Crystal; Method; Electron barrier [eV]
Cd(0001) on a Li2O(111) substrate; ML-r²SCAN+rVV10 with HSE06 band edges; 4.73
Ru(0001) on a KBr(110) substrate; ML-r²SCAN+rVV10 with HSE06 band edges; 2.08
Cr(110) on a La2SiO5(100) substrate; ML-r²SCAN+rVV10 with HSE06 band edges; 2.02
Na(110) on a rutile-type TiO2(101) substrate; ML-r²SCAN+rVV10 with HSE06 band edges; 0.20